Estimated by a model fitted to DFT

| Formula | Space group | Case | Functional | Result |
|---|---|---|---|---|
| monoclinic zirconium dioxide | P2_1/c | P-Ga pair (P_Zr–Ga_O) | ML-predicted DFT-HSE06 | pair binding energy (energy released on pairing) for neutral defects 3.57 eV |
| HZO | Pc | Mg-K pair (Mg_Zr–K_Hf), ordered alloy structure | ML-estimated DFT-HSE06 | pair binding energy (energy released on pairing) for K_Hf^{-} + Mg_Zr^{2-} ⇌ (K_Hf-Mg_Zr)^{3-} 0.65 eV |
| zinc telluride | - | Fe-Ag pair (Fe_Zn–Ag_Zn) | ML-predicted DFT-HSE06 | pair binding energy (energy released on pairing) for Ag_Zn^{0} + Fe_Zn^{0} ⇌ (Ag_Zn-Fe_Zn)^{0} 0.22 eV |
| germanium | - | N-N pair (N_i–N_i) | ML-predicted DFT-HSE06 | pair binding energy (energy released on pairing) for N_i^{0} + N_i^{0} ⇌ (N_i-N_i)^{0} 2.8 eV |
| gallium(III) nitride | - | Ga-Y pair (Ga_i–Y_Ga) | ML-DFT-HSE06 | pair binding energy (energy released on pairing) for neutral defects 0.36 eV |
| aluminum nitride | - | Sc-As pair (Sc_Al–As_N) | surrogate DFT-HSE06 | pair binding energy (energy released on pairing) for As_N^{2+} + Sc_Al^{0} ⇌ (As_N-Sc_Al)^{2+} 0.4 eV |
| indium(III) phosphide | - | P-As pair (P_In–As_In) | estimated DFT-HSE06 | pair binding energy (energy released on pairing) for n-type limit, EF = Ec 0.57 eV |
| alpha-Al2O3 | R-3c | Mo on Al's site next to Sr on Al's site | ML-predicted DFT-HSE06 | pair binding energy (energy released on pairing) for Mo_Al^{2-} + Sr_Al^{-} ⇌ (Mo_Al-Sr_Al)^{3-} -0.45 eV |
| 4H-silicon carbide | - | Cu-P pair (Cu_i–P_Si) | estimated DFT-HSE06 | pair binding energy (energy released on pairing) for P_Si^{+} + Cu_i^{+} ⇌ (P_Si-Cu_i)^{2+} -0.42 eV |
| cubic boron arsenide | - | F-As pair (F_i–As_B) | ML-estimated DFT-HSE06 | pair binding energy (energy released on pairing) for As_B^{+} + F_i^{-} ⇌ (As_B-F_i)^{0} 0.81 eV |
| polar orthorhombic hafnia | Pca2_1 | vacancy-N pair (Va_O–N_O) | estimated DFT-HSE06 | pair binding energy (energy released on pairing) for EF = Ev + Eg/2 0.77 eV |
| c-indium(III) oxide | - | C-Be pair (C_i–Be_In) | ML-estimated DFT-HSE06 | pair binding energy (energy released on pairing) for neutral defects 3.73 eV |
| magnesia | - | vacancy-Cl pair (Va_O–Cl_O) | ML-estimated DFT-HSE06 | pair binding energy (energy released on pairing) for neutral defects 0.31 eV |
| monoclinic gallium(III) oxide | - | N-Mo pair (N_O–Mo_Ga) | ML-estimated DFT-HSE06 | pair binding energy (energy released on pairing) for Mo_Ga^{+} + N_O^{0} ⇌ (Mo_Ga-N_O)^{+} 0.98 eV |
| cubic Y2O3 | Ia-3 | Be on Y's site next to a vacancy of Y | ML-DFT-HSE06 | pair binding energy (energy released on pairing) for Be_Y^{-} + Va_Y^{-} ⇌ (Be_Y-Va_Y)^{2-} 1.01 eV |
| gallium antimonide | - | Sb-Sc pair (Sb_i–Sc_Ga) | ML-predicted DFT-HSE06 | pair binding energy (energy released on pairing) for neutral defects 0.31 eV |